| Crystal | Theory | Remark | Work of separation [J/m²] |
|---|---|---|---|
| MoB(112) (α-MoB type)/Cu(001) interface | ML-r2SCAN+rVV10 | this method failed a lab check | 3.6 |
| WB(110) (α-MoB type)/Cr(110) interface | ML-r2SCAN+rVV10 | this method failed a lab check | 4.3 |
| BaF2(111) (fluorite type)/Tl(0001) interface | ML-r2SCAN+rVV10 | this method failed a lab check | 0.3 |
| Sb(0001) on LiF(110) (rock salt structure) | ML-r2SCAN+rVV10 | this method failed a lab check | 0.2 |
| Ir(111) on ZrN(001) (rock salt structure) | ML-r2SCAN+rVV10 | this method failed a lab check | 3.9 |
| LaInO3(001) (orthorhombic perovskite type)/Na(110) interface | ML-r2SCAN+rVV10 | this method failed a lab check | 1.1 |
| WO3(−101) (monoclinic tungsten trioxide type)/Sb(0001) interface | ML-r2SCAN+rVV10 | this method failed a lab check | 0.3 |
| VSi2(0001) (C40 type)/AgMg(110) interface | ML-r2SCAN+rVV10 | this method failed a lab check | 2.1 |